# Machine-learning estimates for possibly hypothetical materials

With ML-r2SCAN meta-GGA, we obtain for Mo₁₂InGd₇O₄₈ (Cm, no. 8) an electronic permittivity by r2SCAN of 3.2.